Subject: K$_2$GeO$_3$ ML-estimated formation enthalpy
Hi, the value is -2.10 eV/atom.
Subject: Os$_2$Cu$_2$O$_7$ ML-estimated band gap
Hi, the value is 0.73 eV.
Subject: Pt$_{0.15}$Cu$_{0.85}$Te$_2$ (P-3m1) ML-estimated Debye temperature
Hi, the value is 210 K.
Subject: EuBr$_2$ ML-estimated formation enthalpy
Hi, the value is -2.39 eV/atom.
Subject: RbCuPSe$_3$ ML-estimated direct gap
Hi, the value is 1.82 electron-volts.
Subject: SrSi$_3$IrO$_9$ ML-estimated bulk modulus B
Hi, the value is 83 GPa.
Subject: Sm$_2$Ir$_5$ ML-estimated formation enthalpy
Hi, the value is -0.66 eV/atom.
Subject: GdO$_2$ ML-estimated formation enthalpy
Hi, the value is -3.29 eV/atom.
Subject: Y2KTi2Se2O5 ML-estimated volume per atom
Hi, the value is 15.87 Å³ per atom.
Subject: RbGaO$_2$ (R-3m) ML-estimated bulk modulus B
Hi, the value is 76 GPa.
Subject: K$_2$Zn$_3$P$_3$ ML-estimated total thermal conductivity
Hi, the value is 0.0253 W/(cm K).
Subject: SrBi2 (Fd-3m) ML-estimated Debye temperature
Hi, the value is 160 K.